Surrogate-model predictions

Nb(110)/Y5Ge3(0001) interface / surrogate r²SCAN+rVV10 / work of separation: 2.8 J/m²
P6/mmm ZrB2(11-20) on R-3m RbHoS2(0001) / surrogate r²SCAN+rVV10 (remark: this method failed a lab check: work of separation) / work of separation: 0.4 J/m²
F-43m NiMnSb(110) on P-3m1 CaMg2Bi2(0001) / surrogate r²SCAN+rVV10 (remark: this method failed a lab check: work of separation) / work of separation: 1.1 J/m²
Cs2S3(010)/tetragonal BaTiO3(100) interface / surrogate r²SCAN+rVV10 / work of separation: 0.7 J/m²
Pa-3 PdSb2(111) on P6/mmm FeSn(10-10) / surrogate r²SCAN+rVV10 / work of separation: 1.8 J/m²
Fm-3m Co2MnSn(111) on Pm-3m RuAl(110) / surrogate r²SCAN+rVV10 / work of separation: 4.2 J/m²
W2B(211)/Pt2Si(100) interface / surrogate r²SCAN+rVV10 / work of separation: 4 J/m²
Im-3m W(100) on I-4 Cu2ZnSnSe4(001) / surrogate r²SCAN+rVV10 (remark: this method failed a lab check: work of separation) / work of separation: 3.3 J/m²
TaC(100)/W2B(101) interface / surrogate r²SCAN+rVV10 / work of separation: 3.7 J/m²
P63mc CdBr2(0001) on I4/mmm BaO2(110) / surrogate r²SCAN+rVV10 / work of separation: 0.3 J/m²
NbC(100)/TaB(010) interface / surrogate r²SCAN+rVV10 / work of separation: 6.2 J/m²
PbBr2(100)/cubic GeTe(100) interface / surrogate r²SCAN+rVV10 / work of separation: 0.2 J/m²
I4/mcm CuAl2(101) on C2/m NbSb2(20-1) / surrogate r²SCAN+rVV10 / work of separation: 1.6 J/m²
PtSi(011)/CaH2(001) interface / surrogate r²SCAN+rVV10 (remark: this method failed a lab check: work of separation) / work of separation: 1.7 J/m²
YFeO3(100)/CaTiO3(100) interface / surrogate r²SCAN+rVV10 / work of separation: 3.2 J/m²
KI(100)/LaCuOS(001) interface / surrogate r²SCAN+rVV10 / work of separation: 0.5 J/m²
Mo(100)/Cr3C(010) interface / surrogate r²SCAN+rVV10 / work of separation: 5.9 J/m²
LuNiSb(100)/BaAgP(10-10) interface / surrogate r²SCAN+rVV10 / work of separation: 1.5 J/m²
I4/mcm Ta2Si(211) on Pm-3m LaPd3(111) / surrogate r²SCAN+rVV10 / work of separation: 3 J/m²
tetragonal MoO2(101)/TbMg(110) interface / surrogate r²SCAN+rVV10 / work of separation: 3.6 J/m²
YPt3(110)/InGaN2(100) [wurtzite (11-20)] interface / surrogate r²SCAN+rVV10 (remark: this method failed a lab check: work of separation) / work of separation: 2.5 J/m²
La(001) on Zr-ended CaZrO3(010) (orthorhombic perovskite structure) / surrogate r²SCAN+rVV10 (remark: this method failed a lab check: a work of adhesion's change between two substrates) / work of separation: 1.5 J/m²
ZnGa2Te4(100)/PrOCl(001) interface / surrogate r²SCAN+rVV10 / work of separation: 0.2 J/m²
Pnma TiB(210) on F-43m LuNiSb(100) / surrogate r²SCAN+rVV10 (remark: this method failed a lab check: work of separation) / work of separation: 2.7 J/m²
Nd(0001)/ZrSi2(001) interface / surrogate r²SCAN+rVV10 / work of separation: 2.6 J/m²
Mo3Ge(100)/Mo3Si(100) interface / surrogate r²SCAN+rVV10 / work of separation: 5.1 J/m²
I4/mcm TiSb2(110) on C2/c Ta2O5(100) / surrogate r²SCAN+rVV10 (remark: this method failed a lab check: work of separation) / work of separation: 1 J/m²
Cd(0001) on rock salt-type HfN(110) / surrogate r²SCAN+rVV10 (remark: this method has passed no lab check, and failed one on pairs that react) / work of separation: 2.1 J/m²
InS(100)/Si(100) interface / surrogate r²SCAN+rVV10 / work of separation: 1.6 J/m²
HfTe2(0001)/K3Sb(0001) interface / surrogate r²SCAN+rVV10 (remark: this method failed a lab check: work of separation) / work of separation: 0.5 J/m²
Ti2AlC(0001)/Hf5Si3(0001) interface / surrogate r²SCAN+rVV10 / work of separation: 4.3 J/m²
TaAs(001)/Zn2V2O7(110) interface / surrogate r²SCAN+rVV10 (remark: this method failed a lab check: work of separation) / work of separation: 2.8 J/m²